Estimates, from a fitted model

Right, the ML-estimated Debye temperature θ_D of BiPtSr is 180 K. What's the ML-estimated Debye temperature θ_D of Cs2Mg3Ag4Sb2P2? It's 331 kelvin.